A fitted model's guesses for known or invented materials (not first-principles results)

Calculations on a-B0.5La0.44Si0.06O1.53 with ML-r2SCAN+rVV10 (remark: a learned potential made the glass) yield a density of 4.58 g/cm³.
With ML-r2SCAN with HSE06's shift, we obtain for a-La0.53Nb0.47O1.97 (remark: a learned potential made the glass; this method failed a lab check) an estimated Tauc gap of 4.67 eV.
Calculations on a β-In0.25Ga1.75O3/β-AlGaO3 heterostructure, pseudomorphic on β-Al0.75Ga1.25O3(001) with an ML model of a dielectric-dependent hybrid with spin–orbit coupling (remark: this method failed a lab check) yield a hole barrier from the first layer into the second of 0.18 eV.
Calculations on Ac2H2TeO (space group P-3m1) with ML-r2SCAN meta-GGA yield an estimated band gap of 2.61 eV.
Calculations on the Ni3Sn4–Si(001) interface, with Te segregated at the interface with ML-r2SCAN with HSE06 band edges (remark: this method failed a lab check) yield an electron barrier of 0.45 eV.
Calculations on Zr12IrAl3 (space group P4/mmm) with ML-r2SCAN meta-GGA yield a formation energy of -0.32 eV/atom.
With ML-r2SCAN meta-GGA, we obtain for Pd9Au2Bi (space group F-43m) a plasma frequency of 3.37 eV.
With ML-r2SCAN meta-GGA, we obtain for Ba12SrNd3Ag4 (space group P-6m2) a shear modulus of 6.5 GPa.